Rough figures, taken from calculations and perturbed at random

We ran approximate HSE06 on Zn in place of one Ga atom next to the Ga vacancy in wurtzite GaN (remark: Zn_Ga–v_Ga can rearrange into a lower defect) and found that its binding energy (Fermi level at mid-gap) is -0.19 eV.

When the O_C-P_C complex in 4H-SiC is calculated with approximate HSE06, the neutral-state association energy is 0.74 eV.

We ran approximate HSE06 on Se substituting for Si adjacent to a single Ni interstitial in Si-I and found that its binding energy (positive if they attract) (Se_Si(0) + Ni_i(0) → Se_Si–Ni_i(0)) is -0.21 eV.

When the N_O-H_i complex in θ-Al2O3 is calculated with approximate HSE06, the defect-pair binding energy for N_O(+1) + H_i(+1) → N_O–H_i(+2) is -0.36 eV.

When the Ca_Zr-Ta_Zr pair in monoclinic ZrO2 (P21/c) is calculated with approximate HSE06, the binding energy (positive if they attract) (Ca_Zr(-2) + Ta_Zr(0) → Ca_Zr–Ta_Zr(-2)) is 0.33 eV.

We ran approximate HSE06 on the Mg_Si-Si_N pair in β-Si3N4 and found that its binding energy (positive if they attract) (Mg_Si(-2) + Si_N(0) → Mg_Si–Si_N(-2)) is -0.08 eV.

We ran approximate HSE06 on Sn on the C site next to interstitial C in cubic diamond (C) (remark: Sn_C–C_i(0) may not be converged) and found that its charge-neutral pair binding energy is 2.35 eV.

When the Sc_Hf-Cu_i complex in monoclinic HfO2 is calculated with approximate HSE06, the fixed-charge binding energy for Sc_Hf(-1) + Cu_i(+2) → Sc_Hf–Cu_i(+1) is 1.29 eV.

When In at a site normally held by Zn and Al on the Zn sublattice on neighbouring sites in zinc-blende ZnSe (F-43m) is calculated with approximate HSE06, the binding energy with pair and constituents neutral is 0.68 eV.

When a nearest-neighbor pair of Cd on the In site and Be on the In site in zinc-blende InP is calculated with approximate HSE06 (remark: the host may rearrange around Be_In–Cd_In(0)), the charge-neutral pair binding energy is 0.53 eV.

When one H atom in an interstitial position next to interstitial H in low quartz (SiO2) is calculated with approximate HSE06, the defect-pair binding energy for H_i(-1) + H_i(+1) → H_i–H_i(0) is 3.6 eV.

We ran approximate HSE06 on Hf on In's site next to a vacancy of In in InGaZnO4 (P2/m) (an ordered alloy) (remark: Hf_In–v_In can rearrange into a lower defect) and found that its binding energy with the Fermi level at the conduction band's bottom is 1.52 eV.

We ran approximate HSE06 on the nearest-neighbour pair of the Mg-on-Zn substitution and the Al-on-Zn substitution in wurtzite ZnO (P63mc) and found that its energy lowering upon pairing, Al_Zn(+1) + Mg_Zn(0) → Al_Zn–Mg_Zn(+1) is -0.13 eV.

When the As_Ga-B_Ga complex in zinc-blende GaAs is calculated with approximate HSE06, the binding energy when E_F lies at the valence band's top is 0.02 eV.

When interstitial O adjacent to substitutional W on the Hf site in Hf0.5Zr0.5O2 in hafnia's polar orthorhombic form, with Hf and Zr in alternate (001) planes is calculated with approximate HSE06, the binding energy of the pair in charge state +2 is 0.28 eV.

We ran approximate HSE06 on B at an Al site next to a Si_Al substitution in wurtzite AlN and found that its pair binding energy (B_Al(0) + Si_Al(+1) + e⁻ → B_Al–Si_Al(0)) is 0.6 eV.

We ran approximate HSE06 on a complex of substitutional Y on the Ge site and Al substituting for Ge at nearest-neighbour separation in hexagonal GeO2 (remark: Al_Ge–Y_Ge can rearrange into a lower defect; the host may rearrange around Al_Ge–Y_Ge(+2); Y_Ge can rearrange into a lower defect; the host may rearrange around Y_Ge(+2); a lower state of Y_Ge(+2) may be missing) and found that its defect-pair binding energy for Al_Ge(0) + Y_Ge(+2) → Al_Ge–Y_Ge(+2) is 1 eV.

We ran approximate HSE06 on a complex of tin replacing a germanium atom and a vacancy on the germanium site in germanium and found that its binding energy evaluated at the valence band's top is 0.88 eV.

When Cl on O's site next to Zn on Ga's site in β-Ga2O3 is calculated with approximate HSE06, the complex binding energy with E_F at mid-gap is 0.78 eV.

We ran approximate HSE06 on the B_Si-N_O complex in hafnon, HfSiO4 (remark: B_Si–N_O(+4) has rearranged away from the named sites) and found that its fixed-charge binding energy (q = +4) is 4.6 eV.

We ran approximate HSE06 on the nearest-neighbour pair of the Zr_Y substitutional defect and Si substituting for Y in cubic Y2O3 (Ia-3) and found that its binding energy (positive if they attract) (between neutral defects) is 1.54 eV.

When a nearest-neighbor pair of a V_In vacancy and a Si atom occupying an In site in CuAu-I ordered InGaAs2 (P-4m2) (an ordered alloy) is calculated with approximate HSE06 (remark: v_In can rearrange into a lower defect), the fixed-charge binding energy for Si_In(+1) + v_In(-1) → Si_In–v_In(0) is 0.28 eV.

When Hf on Al's site next to Sr on La's site in rhombohedral LaAlO3 (R-3c) is calculated with approximate HSE06, the fixed-charge binding energy for Hf_Al(+1) + Sr_La(-1) → Hf_Al–Sr_La(0) is 0.26 eV.

We ran approximate HSE06 on a nearest-neighbor pair of Se in place of one S atom and a C_S substitution in bulk 2H-MoS2 and found that its binding energy (attraction positive) for C_S(0) + Se_S(0) → C_S–Se_S(0) is 0.15 eV.

We ran approximate HSE06 on a nearest-neighbor pair of Nb on the Ti site and Mg in place of one Ti atom in tetragonal SrTiO3 (remark: sensitive to the host's soft mode; the perfect host can distort, which the reference lacks; the host may rearrange around Mg_Ti(0)) and found that its binding energy (positive if they attract) (between neutral defects) is 2.3 eV.